Output of a DFT surrogate for possibly hypothetical materials:

Compound & Space group & Case & Functional & Remark & Result \\
\hline
Pt on InAlAs2(001) & - & - & ML-r2SCAN & - & interface energy E$_{int}$ -1.08 J/m2 \\
Na$_2$MgGeTe$_4$ & I-42m, tetragonal & substitutional antimony impurity at the germanium site (SbGe) & ML-r2SCAN+rVV10 with HSE06 band edges & further charges may be stable & trap level E$_t$ − E$_v$ (0/1-) 1.00 eV \\
Gd$_2$Zn$_3$Ni$_2$Ag$_3$Ir$_2$ & I4/mmm, tetragonal & - & ML-r2SCAN & - & heat of formation -0.34 eV/atom \\
Cu2CdSnS4 & I-42m & Sm on Cd's site & ML-DD-RSH-CAM & further charges may be stable; 4f levels left out & trap level E$_t$ − E$_v$ (1+/0) 1.59 eV \\